# Learned estimates of DFT results for real and hypothetical materials (not simulated directly)

1. elemental iron in P4_132, antimony dissolved at low concentration: ML-r²SCAN heat of solution with respect to the pure elemental solute 0.51 eV
2. aluminium in I4/mmm, niobium dissolved at low concentration: ML-r²SCAN heat of solution with respect to the pure elemental solute -1.05 eV
3. hafnium metal in P6_3/mmc, scandium dissolved at low concentration: ML-r²SCAN heat of solution with respect to the pure elemental solute 0.02 eV
4. elemental phosphorus in Cmce, silicon dissolved at low concentration: ML-r²SCAN+rVV10 heat of solution with respect to the pure elemental solute 0.72 eV
5. elemental bismuth in R-3m, zinc dissolved at low concentration: ML-r²SCAN+rVV10 heat of solution with respect to the pure elemental solute 0.89 eV
6. Ga in R-3m, dilute As solute: ML-r²SCAN+rVV10 heat of solution with respect to the pure elemental solute 0.46 eV
7. fcc gold, indium dissolved at low concentration: ML-r²SCAN heat of solution with respect to the pure elemental solute -0.61 eV
8. bcc copper, niobium dissolved at low concentration: ML-r²SCAN heat of solution with respect to the pure elemental solute 1.33 eV
9. W in P63/mmc, dilute Al solute: ML-r²SCAN heat of solution with respect to the pure elemental solute 0.14 eV
10. Zr in P63/mmc, dilute Sn solute: ML-r²SCAN heat of solution with respect to the pure elemental solute -1.29 eV
11. bcc chromium metal, silver dissolved at low concentration: ML-r²SCAN heat of solution with respect to the pure elemental solute 1.91 eV
12. tantalum metal in P6_3/mmc, manganese dissolved at low concentration: ML-r²SCAN heat of solution with respect to the pure elemental solute 0.19 eV
13. palladium in Fm-3m, antimony dissolved at low concentration: ML-r²SCAN heat of solution with respect to the pure elemental solute -1.73 eV
14. body-centered tetragonal indium metal, rhodium dissolved at low concentration: ML-r²SCAN heat of solution with respect to the pure elemental solute -0.12 eV
15. body-centered cubic molybdenum, aluminum dissolved at low concentration: ML-r²SCAN heat of solution with respect to the pure elemental solute -0.65 eV
16. Pt in Fm-3m, dilute Sc solute: ML-r²SCAN heat of solution with respect to the pure elemental solute -4.37 eV
17. metallic rhodium in P4_132, silver dissolved at low concentration: ML-r²SCAN heat of solution with respect to the pure elemental solute 1.12 eV
18. carbon in P6_3/mmc, gold dissolved at low concentration: ML-r²SCAN+rVV10 heat of solution with respect to the pure elemental solute 7.25 eV
19. elemental tin in I4_1/amd, chromium dissolved at low concentration: ML-r²SCAN heat of solution with respect to the pure elemental solute 0.97 eV
20. fcc elemental silver, aluminum dissolved at low concentration: ML-r²SCAN heat of solution with respect to the pure elemental solute -0.16 eV
21. face-centered cubic nickel, gallium dissolved at low concentration: ML-r²SCAN heat of solution with respect to the pure elemental solute -0.98 eV
22. germanium in Fm-3m, gallium dissolved at low concentration: ML-r²SCAN heat of solution with respect to the pure elemental solute 0.27 eV